formula  space group  theory  electron effective mass [electron masses]
C6H18Cl4P2Si  P21/c  ML-r2SCAN+rVV10  2.45
Fe2Mn3Rb6CsCl17  C2/c  ML-r2SCAN+U+rVV10  17.7
Ag2RbAsO4  I-42m  ML-r²SCAN  0.34
Ba2Co2MoF11  P1  ML-r2SCAN+U  35
TlKCs2Cl4  P2/m  ML-r2SCAN+rVV10  0.70
Mg2RaSe3  Immm  ML-r2SCAN+rVV10  0.38
CaTiO5P  C2/c  ML-r2SCAN+U  2.32
C17H13BrFPO  P-1  ML-r2SCAN+rVV10  6.5
Li5ReN4  Pmmn  ML-r²SCAN  1.84
SrLa4O7  C2/c  ML-HSE06 with spin-orbit coupling where it matters, over all directions  0.78
Cs2H6TeO6Cl2  P21/c  ML-r²SCAN  0.85
Ba2YSi4Mo5O20  P21/c  ML-r2SCAN+U  8.3
Ag2V7GdNa7Cs14O32  P-1  ML-r²SCAN  14.1
RbSr(CO3)F  P-62m  ML-r²SCAN  0.59
SrCs2I6  P-62m  ML-r2SCAN+rVV10  1.00
TlRbBr4  I41/a  ML-r2SCAN+rVV10  0.61
Ca6AsP2F3  C2/m  ML-r2SCAN+rVV10  0.52
BaGaSbO5  P3m1  ML-r²SCAN  0.33
SnGa2FeS6  Cc  ML-r2SCAN+U  1.43
Ta2Mn4O9  Cc  ML-r2SCAN+U  3.1
C12H17ClO3  Cc  ML-r2SCAN+rVV10  8.4
BaCa7Sc4Ta4O24  P-1  ML-r²SCAN  0.97
VGaBa2O6  P-43m  ML-r²SCAN  2.43
PaAuCs2Se4  P2/m  ML-r2SCAN+rVV10  5.6
GaAg3SiO5  P-1  ML-r²SCAN  0.46
KPt(PO4)2  C2/m  ML-r²SCAN  4.0
AgLiCs2F6  P-3m1  ML-r²SCAN  21.0
LaRb3O3  Imma  ML-r2SCAN+rVV10  0.52
Ba3AsBr3  Pm-3m  ML-r2SCAN+rVV10  0.44
Zr12NaAs2Cl31  Im-3m  ML-r2SCAN+rVV10  2.75
C6H6NBr  P21/m  ML-r2SCAN+rVV10  3.6
Ca2SnO3  Cmc21  ML-r2SCAN, without spin-orbit coupling, over all directions  0.80